Neural-network predictions for known or invented materials.

With ML-r2SCAN meta-GGA, we obtain for LiMnAl2 (space group P4/mmm) a Drude plasma frequency of 4.6 eV.

Calculations on LaAuGa3 (space group I4mm) with ML-r2SCAN meta-GGA yield a Drude plasma frequency of 4.6 eV.

With ML-r2SCAN meta-GGA, we obtain for Fe$_{12}$CN$_{2}$ (space group P6$_{3}$/mmc, no. 194) a Drude plasma frequency of 2.5 eV.

Calculations on Ca$_{3}$Ni$_{8}$Cu (space group I222, no. 23) with ML-r2SCAN meta-GGA yield a Drude plasma frequency of 2.9 eV.

With ML-r2SCAN meta-GGA, we obtain for Sr$_{4}$TlGa$_{3}$Ag$_{6}$ (space group R$\bar{3}$m, no. 166) a Drude plasma frequency of 3.5 eV.

With ML-r²SCAN, from the Fermi surface, we obtain for Y$_{2}$NiZnSi$_{2}$ (space group Pmm2, no. 25) a direction-averaged plasma frequency of 3.7 eV.

With ML-r²SCAN+rVV10, we obtain for IrVTe2 (space group P-4m2) a Drude plasma frequency of 1.7 eV.

Calculations on YAg$_{2}$Sn$_{3}$Pd (space group P3$_{1}$21, no. 152) with ML-r2SCAN meta-GGA yield a Drude plasma frequency of 3.6 eV.

With ML-r2SCAN meta-GGA, we obtain for Mg3V2Rh3Au2 (space group P-62m) a Drude plasma frequency of 2.8 eV.

With ML-r2SCAN meta-GGA, we obtain for Ru2 Si2 Tb1 (space group I4/mmm) a Drude plasma frequency of 4.8 eV.

With ML-r2SCAN meta-GGA, we obtain for CsY$_{4}$Ge$_{5}$ (space group Cmcm, no. 63) a Drude plasma frequency of 2.4 eV.

With ML-r2SCAN meta-GGA, we obtain for La$_{2}$CoN (space group Immm, no. 71) a Drude plasma frequency calculated with r2SCAN of 2.6 eV.